All values below are estimates from a machine-learned model of what the named method would give, not calculations or measurements. Some random noise has been added.

Within surrogate HSE06, the E_bind (isolated defects minus complex) for neutral pair from neutral constituents for the Br_O-W_i associate in rutile SnO2 comes to -0.60 eV.
Entry for a Se–Ni defect pair (Se_Te–Ni_i) in CdTe: surrogate HSE06 pair binding energy for neutral pair from neutral constituents (energy released on pairing) = 0.18 eV.
Estimated binding energy (positive if they attract) (between neutral defects) for Re on Hf's site next to interstitial Ti in monoclinic HfO2 (P21/c) (surrogate HSE06): 5.2 eV.
The surrogate HSE06 prediction for the binding energy E_b (neutral pair from neutral constituents, positive if bound) of the (P_S + Nᵢ) complex in 2H-tungsten(IV) sulfide is 1.7 eV.
We report the surrogate HSE06 binding energy of the complex for neutral pair from neutral constituents (positive = bound) for fluorine at the tellurium position adjacent to antimony at the tellurium position (F_{Te}–Sb_{Te}) in zinc blende CdTe (F-43m) as 1.57 eV.
For a calcium-for-gallium substitution complexed with a selenium-for-phosphorus substitution in gallium phosphide, the surrogate HSE06 E_b for neutral pair from neutral constituents (positive = bound) is about 2.30 eV.
Turning to the Te–Ge complex (Te_S–Ge_Mo) in 2H-MoS₂ (P6₃/mmc), the surrogate HSE06 binding energy E_b for neutral defects (energy cost of separating the pair) amounts to about 0.1 eV.
This section concerns Ru on Mo's site next to interstitial vanadium in 2H-MoS2 (P63/mmc), whose binding energy (positive if they attract) (between neutral defects) in surrogate HSE06 is 2.3 eV.
For a system consisting of the Nb(Y)–Pt(i) pair in C-type yttrium oxide, the surrogate HSE06 Eb for neutral pair from neutral constituents (positive if bound) is 1.90 eV.
The binding energy Eb (positive means attraction) for neutral defects that surrogate HSE06 assigns to the Ta-Li pair (Ta_In–Li_Ga) in IGZO (InGaZnO₄) (P2/m, ordered mixed crystal) is 4.3 eV.
If you need the pair binding energy (positive = bound) for neutral defects for a lithium–cobalt defect pair (Li_i–Co_C) in cubic diamond (carbon), surrogate HSE06 gives 3.8 eV.
For an In–Ag defect pair (In_Si–Agᵢ) in sinoite (Si₂N₂O), the binding energy (positive if they attract) (between neutral defects) at the surrogate HSE06 level of theory is 5.02 eV.
Note that the surrogate HSE06 complex binding energy (neutral defects, positive = bound) for a defect pair of an As atom occupying a Ge lattice site and interstitial Pd in rutile germanium dioxide (P4₂/mnm) is 0.74 eV.
For the pair dissociation energy (energy needed to split the neutral pair into isolated neutral defects) of ML MoSe2 with Zn at a site normally held by Mo sitting right next to O on the Se sublattice, surrogate HSE06 yields about 0.3 eV.
